Calculated results with some random noise added

When sulfur on the carbon site next to sulfur on the carbon site (SC–SC) in 4H-carborundum is calculated with approximate HSE, the pair binding energy for neutral pair from neutral constituents (positive = bound) is 0.64 eV.